Estimated by a model fitted to DFT

## Pm-3m YbHg(110) on Cmcm TaB(010)
surrogate r2SCAN+rVV10 results
work of separation: 2.86 J/m²

## Fm-3m CoSi2(111) on R-3c TeO3(0001)
surrogate r2SCAN+rVV10 results
remark: this method failed a lab check: work of separation
work of separation: 4.5 J/m²

## P63/mmc Nb2AlC(10-10) on Pnnm Pd2B(010)
surrogate r2SCAN+rVV10 results
work of separation: 3.21 J/m²

## Al(100) grown on LiGa(110)
surrogate r2SCAN+rVV10 results
work of separation: 1.37 J/m²

## Mo3Al2C(100) grown on TaGe2(10-10)
surrogate r2SCAN+rVV10 results
work of separation: 3.53 J/m²

## Ni3Ge(100) grown on ZrRu(100)
surrogate r2SCAN+rVV10 results
work of separation: 4.86 J/m²

## ZnSe(110) grown on NaH(100)
surrogate r2SCAN+rVV10 results
work of separation: 0.49 J/m²

## tetragonal GeO2(100) grown on RbH(100)
surrogate r2SCAN+rVV10 results
work of separation: 0.51 J/m²

## BaGeF6(01-12) grown on cubic CuI(110)
surrogate r2SCAN+rVV10 results
work of separation: 0.2 J/m²

## GaAs(111)B grown on NaErS2(0001)
surrogate r2SCAN+rVV10 results
work of separation: 0.83 J/m²

## YGa2(10-11) grown on Ti2GaN(0001)
surrogate r2SCAN+rVV10 results
work of separation: 3.33 J/m²

## Pm-3m TbHg(100) on Pnma Sn2S3(001)
surrogate r2SCAN+rVV10 results
remark: this method failed a lab check: work of separation
work of separation: 4.02 J/m²

## Fd-3m LiGa(100) on I-42d AgInS2(101)
surrogate r2SCAN+rVV10 results
remark: this method failed a lab check: work of separation
work of separation: 1.44 J/m²

## Zn(0001) coating on Ca-terminated orthorhombic perovskite-type CaZrO3(010)
surrogate r2SCAN+rVV10 results
remark: this method failed a lab check: a work of adhesion's change between two substrates
work of separation: 0.85 J/m²

## Pd3S(001) grown on Na3OCl(100)
surrogate r2SCAN+rVV10 results
remark: this method failed a lab check: work of separation
work of separation: 1.52 J/m²

## SiO2(001) [I-42d] grown on Zr3GeO8(001)
surrogate r2SCAN+rVV10 results
work of separation: 2.72 J/m²